## SrB<sub>4</sub>N<sub>5</sub>H [P2<sub>1</sub>/c], Ti at the B position
ML-r²SCAN, against HSE06's band edges results
deepest defect level measured from the nearest band edge: 1.6 eV

## TiPtGe [F-43m], H in an interstitial position
ML-r²SCAN, against HSE06's band edges results
deepest defect level measured from the nearest band edge: 0.6 eV

## Ag2MgGeTe2S2 [C2], P on S's site
ML-r²SCAN+rVV10, against HSE06's band edges results
deepest defect level measured from the nearest band edge: 0.49 eV

## NbTeSeI<sub>2</sub> [C2/m], In in an interstitial position
ML-r²SCAN+rVV10, against HSE06's band edges results
deepest defect level measured from the nearest band edge: 0.6 eV

## spinel AgIn<sub>5</sub>S<sub>8</sub>, P at the S position
ML-r²SCAN, against HSE06's band edges results
deepest defect level measured from the nearest band edge: 0.36 eV

## TiV<sub>2</sub>O<sub>7</sub> [Pa-3], Cr at the vanadium position
ML-r²SCAN, against HSE06's band edges results
deepest defect level measured from the nearest band edge: 1.2 eV

## NaDyMgSe<sub>3</sub> [P2<sub>1</sub>/c], Bi at the Se position
ML-r²SCAN, against HSE06's band edges results
remark: 4f levels left out
deepest defect level measured from the nearest band edge: 1.2 eV

## Ag<sub>2</sub>GeO<sub>3</sub> (silver metagermanate) [Cc], vanadium at the Ge position
ML-r²SCAN, against HSE06's band edges results
deepest defect level measured from the nearest band edge: 0.32 eV

## Mg<sub>3</sub>Cd<sub>4</sub>Te<sub>7</sub> [C2], Na at the Cd position
ML-r²SCAN, against HSE06's band edges results
deepest defect level measured from the nearest band edge: 0.40 eV

## Cd<sub>2</sub>ZnS<sub>3</sub> [Imm2], Ag at the Cd position
ML-r²SCAN, against HSE06's band edges results
deepest defect level measured from the nearest band edge: 0.9 eV

## AlNbO<sub>4</sub> (aluminum orthoniobate) [C2/c], C at the O position
ML-r²SCAN, against HSE06's band edges results
deepest defect level measured from the nearest band edge: 2.2 eV

## Mg2SnO4 [Fd-3m], Mg vacancy
ML-r²SCAN, against HSE06's band edges results
deepest defect level measured from the nearest band edge: 1.7 eV

## AlPaO4 [I41/amd], N on O's site
ML-r²SCAN, against HSE06's band edges results
deepest defect level measured from the nearest band edge: 1.9 eV

## ordered Ga<sub>0.25</sub>Al<sub>1.75</sub>O<sub>3</sub> [R-3], Ni at the Ga position
ML-r²SCAN, against HSE06's band edges results
deepest defect level measured from the nearest band edge: 2.7 eV

## CdZnSi2P4 [I-4], interstitial Ni
ML-r²SCAN, against HSE06's band edges results
deepest defect level measured from the nearest band edge: 0.7 eV

## As4S4 [P21/c], interstitial As
ML-r²SCAN+rVV10, against HSE06's band edges results
deepest defect level measured from the nearest band edge: 1.0 eV